Surrogate-model predictions

P6/mmm VB2(10-11)/P63/mmc Zr2InN(0001) interface | ML-estimated r2SCAN+rVV10 | interfacial work of separation 4.28 J/m²
P-3m1 La2O2S(01-11)/P42/mnm ZnF2(100) interface | ML-estimated r2SCAN+rVV10 | interfacial work of separation 0.83 J/m²
Pm-3m NdCd(110)/Fm-3m Cs2TeCl6(110) interface | ML-estimated r2SCAN+rVV10 (remark: this method failed a lab check: work of separation) | interfacial work of separation 1.54 J/m²
Pm-3m Ni3Si(100) on Pnma BeAl2O4(100) | ML-estimated r2SCAN+rVV10 (remark: this method failed a lab check: work of separation) | interfacial work of separation 1.94 J/m²
Pm-3m ZrIr3(111) on Pm-3m LaMg(110) | ML-estimated r2SCAN+rVV10 | interfacial work of separation 3.4 J/m²
I4/mmm In(110)/C2/c Pd5B2(100) interface | ML-estimated r2SCAN+rVV10 | interfacial work of separation 2.77 J/m²
Cmmm Ta5B6(111) on Fm-3m PbS(100) | ML-estimated r2SCAN+rVV10 (remark: this method failed a lab check: work of separation) | interfacial work of separation 1.98 J/m²
Cc Cu2GeS3(010) on F-43m GaSb(110) | ML-estimated r2SCAN+rVV10 | interfacial work of separation 0.71 J/m²